Surrogate-model predictions

We ran ML-r2SCAN on Cl migration by the interstitial mechanism in MgO (Fm-3m) (rock-salt, charge +1) and found that its migration barrier is 1.62 eV.
When Sb_i diffusion in GaP (F-43m, No. 216) (zinc-blende, q=+3) is calculated with estimated r2SCAN, the migration barrier is 1.66 eV.
When Se migration by the interstitial mechanism in TiO2 (I41/amd) (anatase, charge 0) is calculated with surrogate r2SCAN, the migration barrier is 1.13 eV.
We ran ML-r2SCAN on F_i diffusion in ZnS (F-43m, No. 216) (zinc-blende, q=-1) and found that its migration barrier is 1.17 eV.